# Learned estimates of DFT results for real and hypothetical materials

Compound & Space group & Case & Theory & Remark & Transition level above valence band (0/-1) [eV] \\
\hline
Ag2BaO2 & I4_1/amd & N_O & ML-r2SCAN with HSE06 band edges & further charges may be stable & 1.51 \\
Zn3O(SO4)2 & P21/m & P on O's site & ML-r2SCAN with HSE06 band edges & further charges may be stable & 3.37 \\
ZrTe2 & P21/c & V on Zr's site & ML-DFT-r2SCAN & further charges may be stable & 0.19 \\
C3H7NS & P2_12_12_1 & O_S & ML-r2SCAN with HSE06 band edges & further charges may be stable & 4.45 \\
NaYP2S6 & P-1 & S vacancy & ML-r2SCAN+rVV10 with HSE06 band edges & further charges may be stable & 2.88 \\
O4TaY & I4_1/a & H_i & ML-DD-RSH-CAM & further charges may be stable & 5.22 \\
Ba3SrZn2W2O12 & R3m & Na on Ba's site & ML-r2SCAN with HSE06 band edges & further charges may be stable & 0.81 \\
Cr11K4MgS19 & C2/c & Mg_i & ML-r2SCAN+rVV10 with HSE06 band edges & further charges may be stable & 2.00 \\
InO4V & P2/c & Cu_In & ML-r2SCAN with HSE06 band edges & further charges may be stable & 1.65 \\
CaInF5 & C2/c & Na on Ca's site & ML-DFT-HSE06 & further charges may be stable & 1.48 \\
half-Heusler PtSbY & - & C_Sb & ML-r2SCAN with HSE06 band edges & further charges may be stable & 0.00 \\
MoO4Sr & I4_1/a & Li_Sr & ML-r2SCAN with HSE06 band edges & further charges may be stable & 1.11 \\
ZnTa2O6 & Pbcn & W on Ta's site & ML-DD-RSH-CAM & further charges may be stable & 4.73 \\
GeO3Zn & R-3 & Li_Zn & ML-DFT-HSE06 & further charges may be stable & 0.58 \\
Mg4ZrN4 & P-1 & Al on Zr's site & ML-DFT-HSE06 & further charges may be stable & 0.66 \\
F5RbTh & C2/c & V_Rb & ML-DFT-HSE06 & further charges may be stable & 1.40 \\